| Formula | Theory | Remark | Valence band offset E_v(β-Al1.25In0.5Ga0.25O3) − E_v(β-Al0.75In0.25GaO3) [eV] |
|---|---|---|---|
| β-Al1.25In0.5Ga0.25O3–β-Al0.75In0.25GaO3 heterointerface, (010) orientation, at the in-plane lattice constant of β-In0.25Ga1.75O3 | an ML model of a dielectric-dependent hybrid with spin–orbit coupling | this method failed a lab check | -0.18 |